# A fitted model's guesses for materials that may not exist

CaMg₂As₂(0001) slab [P6₃/mmc] | ML-r2SCAN | surface energy 0.69 J/m²
P4H4N2 [P21/c] | ML-r2SCAN+rVV10 | electron effective mass 0.92 electron masses
LiInMo₃O₈ [P3m1], H on the O site (H(O)), at the allowed chemical potentials that minimize its formation energy | ML-r2SCAN with HSE06 band edges (remark: further charges may be stable) | formation energy with Fermi level in mid gap 1.31 eV
InCr(BO₃)₂ [R-3] | ML-r2SCAN+U | hole mass 3.24 m_e
Ba₂ZnIn₂ [C2/m] | ML-r2SCAN | estimated band gap 0.00 eV
CuMoO₄(20-1) slab [C2/m], from the bulk band edges | ML-r2SCAN+U | ionization energy 7.87 eV
LaH₂(111) [Fm-3m]/GeO₂(10-10) [P3₁21] interface | ML-r2SCAN+rVV10 with HSE06 band edges (remark: this method failed a lab check) | electron barrier 0.62 eV
Ba₄Zr₃O₁₀ [Fmm2] | ML-r2SCAN | mean lattice thermal conductivity with one isotope of each element at 300 K by the Boltzmann equation in r2SCAN 2.42 W/(m K)
crystalline Ti3Cd on amorphous HfO2 | ML-r2SCAN (remark: a learned potential made the glass) | unrelaxed work of separation 3.61 J/m²
amorphous SiO₂/HfO₂ gate stack with 50% In–50% Mg oxide dipole layer | ML-r2SCAN (remark: a learned potential made the glass; this method failed a lab check; the HfO2 is largely crystalline) | threshold shift -0.270 V
Li₄ScHfN₄ [I4/mmm] | ML-r2SCAN | phonon-limited resistivity at 300 K 34.0 μΩ cm
BAlO₃ [R32], at T = 300 K | ML-r2SCAN | isotopically pure lattice thermal conductivity 30.0 W/(m K)
Fe3Cu2Pd28W3 [P1] | ML-r2SCAN | bulk modulus 196 GPa
Cs₃KGd₄Ge₈O₂₄ [P-1] | ML-r2SCAN | hole mass 16.2 m_e
TiSbO₂ [C222₁] | ML-r2SCAN+U | shear modulus 41.8 GPa
Ba₂Dy₂Si₂Ge₂O₁₃ [C2/c] | ML-r2SCAN | hole mass 9.7 m_e
MgY₂Te₄ [P2/m] | ML-r2SCAN | mean lattice thermal conductivity with one isotope of each element at 300 K by the Boltzmann equation in r2SCAN 2.22 W/(m K)
Pb₅Bi₂Se₈ [P-3m1] | ML-r2SCAN+rVV10 | shear modulus 23.9 GPa
monolayer BiOCl on PdTe2 | ML-r2SCAN+rVV10 | unrelaxed work of separation 0.22 J/m²
amorphous Sn₂₄.₆In₇.₄Bi₃.₂O₆₄.₉ | ML-r2SCAN with HSE06's shift (remark: a learned potential made the glass; this method failed a lab check) | estimated Tauc gap 2.36 eV
Rb₅LiO₂Te [P4/mmm] | ML-r2SCAN+rVV10 | hole mass 2.66 m_e
amorphous Hf₁₅.₈Nb₉.₈Zr₆O₆₈.₃ | ML-r2SCAN (remark: a learned potential made the glass) | static dielectric constant 21.0
Hf₂Zr₃B₂Te [R-3] | ML-r2SCAN | plasma frequency 2.67 eV
Na3Tl2CoO6 [C2/m] | ML-r2SCAN | electron effective mass 0.42 electron masses
VGa₁₀ [Fd-3m] | ML-r2SCAN (remark: without LO-TO splitting) | highest zone-center phonon 304 cm⁻¹
Pb₂IrSe₆ [C2/m] | ML-r2SCAN+rVV10 | bulk modulus 38.8 GPa
Be₂Ta₃N₄ [P6₃/mmc] | ML-r2SCAN | formation energy -1.19 eV per atom
amorphous Si83La10Al7 oxynitride with 18% N | ML-r2SCAN+rVV10 (remark: a learned potential made the glass) | formation energy -2.67 eV/atom
CoPTe [P2/m] | ML-HSE06 | estimated band gap 0.00 eV
CaCr₈O₁₆ [P-1] | ML-PBEsol+U (remark: without LO-TO splitting) | highest zone-center phonon 738 cm⁻¹
amorphous Si70Al15Na10B5 oxide | ML-r2SCAN+rVV10 (remark: a learned potential made the glass) | density 2.28 g/cm³
CuFe₃(111) slab [P-4m2] | ML-r2SCAN | work function 4.42 eV